Formula	Symmetry	System	Functional	Specific surface energy [J/m^2]
LaTaON₂ (lanthanum tantalum oxynitride)	I2₁2₁2₁	(100) surface	ML-r2SCAN+rVV10	1.79
Ca2FeH6	Fm-3m	(111) surface	ML-r2SCAN	0.70
Ba₂Mo₃O₁₀	C2/m	(010) surface	ML-r2SCAN	0.58
Cd₄Mg₁₁Te₁₆Zn	I-42m	(102) surface	ML-r2SCAN	0.35